Surrogate-model predictions

According to surrogate r2SCAN+rVV10, hexagonal Al5C3N(0001)/cubic K2PtCl6(111) has a work of separation of 0.61 J/m².
At the surrogate r2SCAN+rVV10 level, monoclinic TaSe3(001)/cubic TiW(100) [bcc (100)] shows a work of separation of 2.73 J/m².
According to surrogate r2SCAN+rVV10, P63/mmc Ti3AlC2(0001) on I4/mmm NbPd3(001) has a work of separation of 4.74 J/m².
At the surrogate r2SCAN+rVV10 level, GdFeO3-type SrRuO3(010)/cubic ZnAl2O4(110) (remark: this method failed a lab check: work of separation) shows a work of separation of 1.58 J/m².
At the surrogate r2SCAN+rVV10 level, pyrite-type PdAs2(111)/AlB2-type ThNi2(0001) shows a work of separation of 3.77 J/m².
At the surrogate r2SCAN+rVV10 level, orthorhombic PtGe(101)/rhombohedral Bi4Se3(0001) shows a work of separation of 1 J/m².
According to surrogate r2SCAN+rVV10, tetragonal Ti2N(210)/hexagonal K3Sb(10-10) (remark: this method failed a lab check: work of separation) has a work of separation of 0.98 J/m².
According to surrogate r2SCAN+rVV10, B32 LiGa(100)/orthorhombic PtGe2(010) has a work of separation of 1.82 J/m².
At the surrogate r2SCAN+rVV10 level, the interface between Al(001) and bismite-type Bi2O3(010) (remark: this method failed a lab check: a work of adhesion's change between two substrates) shows a work of separation of 1.06 J/m².
At the surrogate r2SCAN+rVV10 level, β-Co(100)/β-ThCl4(101) (remark: this method failed a lab check: work of separation) shows a work of separation of 0.81 J/m².
According to surrogate r2SCAN+rVV10, the interface between La(111) and HfO2(100) (polar orthorhombic hafnia type) (remark: this method failed a lab check: a work of adhesion's change between two substrates) has a work of separation of 1.8 J/m².
According to surrogate r2SCAN+rVV10, α-Co2Si(101)/tetragonal PdHg(110) has a work of separation of 3.11 J/m².
According to surrogate r2SCAN+rVV10, cubic ScPd3(100)/tetragonal CoPt(001) has a work of separation of 3.64 J/m².
At the surrogate r2SCAN+rVV10 level, P21/c MoO2(10-1) on Pm-3n Cr3Si(111) shows a work of separation of 3.12 J/m².
At the surrogate r2SCAN+rVV10 level, tetragonal MoSi2(110)/cubic Rb2S(111) (remark: this method failed a lab check: work of separation) shows a work of separation of 0.38 J/m².
At the surrogate r2SCAN+rVV10 level, hexagonal ScB2(0001)/rhombohedral RbDyO2(10-14) (remark: this method failed a lab check: work of separation) shows a work of separation of 1.7 J/m².